Surrogate-model predictions

monoclinic molybdenum dioxide (10$\bar{1}$) on Pd$_2$Ge(11$\bar{2}$1); surrogate r2SCAN+rVV10; separation work: 1.3 J m-2
PdGa(111) on germanium(111); surrogate r2SCAN+rVV10 (remark: this method failed a lab check: work of separation); separation work: 2.6 J m-2
YbHg(110) on scandium dodecaboride (110); surrogate r2SCAN+rVV10; separation work: 2.9 J m-2
rhodium(100) on hafnium diselenide (0001); surrogate r2SCAN+rVV10 (remark: this method failed a lab check: work of separation); separation work: 1.5 J m-2
yttrium monosilicide (001) on TaNi$_3$(010); surrogate r2SCAN+rVV10; separation work: 3.6 J m-2
Pd$_3$S(001) on β-MoTe$_2$(001); surrogate r2SCAN+rVV10; separation work: 1.3 J m-2
nickel monosilicide (111) on yttrium antimonide (100); surrogate r2SCAN+rVV10; separation work: 2 J m-2
platinum diselenide (0001) on Bi$_2$GeTe$_4$(0001); surrogate r2SCAN+rVV10 (remark: this method failed a lab check: work of separation); separation work: 0.3 J m-2
cadmium germanium arsenide (110) on thallium indium ditelluride (110); surrogate r2SCAN+rVV10; separation work: 0.9 J m-2
YAg(111) on osmium(0001); surrogate r2SCAN+rVV10; separation work: 3.4 J m-2
copper(100) on silicon carbide (110) (F$\bar{4}$3m); surrogate r2SCAN+rVV10 (remark: this method failed a lab check: work of separation); separation work: 2.9 J m-2
niobium arsenide (101) on molybdenum(110); surrogate r2SCAN+rVV10; separation work: 4.3 J m-2